The ML-estimated Debye θ of Nb₀.₈Co₀.₉₄Ru₀.₀₆Sb, for what it's worth, is 346 K.
yeah W0.31Pt2.69 (Immm) has an ML-estimated θ_D of 210 K
The ML-estimated Debye temperature θ_D characteristic of HfAg2 is 236 K.
Summary
Li₂RuGe
ML-estimated Debye θ: 344 K
SbHf features an ML-estimated Debye temperature of 250 K.
For the model, K0.8V0.2 gets an ML-estimated Debye temperature of 112 K.
CrTlSe₅ has an ML-estimated Debye temperature of 123 K at room temperature.
pretty sure the ML-estimated Debye characteristic temperature of Pd₂PAs₂ is 294 K
For Be2.76Zn0.24Al2Si6O18: ML-estimated Debye temperature ≈ 797 kelvin